Estimated by a model fitted to DFT

compound & method & remark & work of separation [J/m2] \\
\hline
I4/mcm Ba3SiO5(112) on P21/m HfSe3(10-1) & ML-predicted r2SCAN+rVV10 & - & 0.47 \\
B2 NdCd (110) deposited on trigonal Rb$_2$PtC$_2$ (10$\bar{1}$0) & ML-predicted r2SCAN+rVV10 & this method failed a lab check: work of separation & 0.65 \\
tetragonal K$_2$HgO$_2$ (001) deposited on cubic LaAlO$_3$ (110) & ML-predicted r2SCAN+rVV10 & - & 0.34 \\
P42/mnm MoO2(001) on I4/mmm Pt2Si(101) & ML-predicted r2SCAN+rVV10 & - & 1.59 \\
P4/mmm MnIr(112) on P4/nmm LiOH(001) & ML-predicted r2SCAN+rVV10 & this method failed a lab check: work of separation & 0.75 \\
Fm-3m NdN(100) on Cmc21 Gd3GaO6(110) & ML-predicted r2SCAN+rVV10 & - & 1.39 \\
R-3m PtCoO2(11-20) on P63/mmc TaS2(0001) & ML-predicted r2SCAN+rVV10 & - & 1.32 \\
CrB-type NiB (010) deposited on rhombohedral PtTe (0001) & ML-predicted r2SCAN+rVV10 & - & 1.11 \\
cubic FeCo (110) deposited on cubic ZrC (100) & ML-predicted r2SCAN+rVV10 & - & 2.95 \\
hexagonal ZnO (0001)A deposited on trigonal MgBr$_2$ (0001) & ML-predicted r2SCAN+rVV10 & - & 0.61 \\
Cu3Au-type NbIr$_3$ (110) deposited on Co2Si-type Ni$_2$Ge (100) & ML-predicted r2SCAN+rVV10 & - & 4.61 \\
face-centered cubic Rh (111) deposited on β-Co (110) & ML-predicted r2SCAN+rVV10 & - & 4.29 \\